Formula	Symmetry	Case	Theory	Remark	Result
amorphous silicon boron oxynitride (Si0.93B0.07O1.429N0.357)	-	-	ML-r2SCAN meta-GGA	a learned potential made the glass	dielectric constant κ (static) 4.48
MgS/Zn0.75Mg0.25S0.5Se0.5 on GaAs(001)	-	-	ML-HSE06 + spin-orbit coupling	this method failed a lab check	conduction band discontinuity ΔEc (positive if higher in Zn0.75Mg0.25S0.5Se0.5) -0.45 eV
Ba2CrRuO6	P-6m2	Ba migration by the vacancy mechanism, charge: 2, path: the easiest	ML-HSE06 on a learned potential's paths	-	migration barrier 2.92 eV
a-Ca0.54Al0.43B0.03O1.23	-	-	ML-r²SCAN with HSE06's shift	a learned potential made the glass; this method failed a lab check	estimated Tauc gap energy ET 5.17 eV
orthorhombic Ba4Ti3O10 (barium titanium oxide)	Fmm2	carbon dopant on an oxygen site, at the allowed chemical potentials that minimize its formation energy	ML-r²SCAN with HSE06 band edges	further charges may be stable	ΔHf (EF = E_VBM + Eg/2) 2.66 eV
Fm-3m Li2O(111) on Fm-3m Ar(111)	-	-	ML-r²SCAN+rVV10 with HSE06 band edges	-	valence band discontinuity ΔEv (positive if higher in Li2O) 5.80 eV
hexagonal Zr3Sc3C5 (zirconium scandium carbide)	P6_3/mmc	(Sc_Zr + Zr_Sc) defect complex, charge: 0	ML-r2SCAN meta-GGA	-	energy cost of swapping two nearby atoms 0.32 eV
C14H15BrINO2	P-1	-	ML-r²SCAN+rVV10	-	mh* 8.2 mₑ